These calculated values have been blurred a little, so none is exact

According to approximate DFT-HSE06, a complex of a vanadium substitutional on Si and a Mg substitutional on Si in 4H-silicon carbide (remark: at or just beyond a band edge in HSE06) has a (3−/2−) level relative to the valence band maximum of 2.74 eV.
At the approximate DFT-HSE06 level, an As substitutional on Si in low quartz (silica) shows a (−/+) level relative to the valence band maximum of 3.96 eV.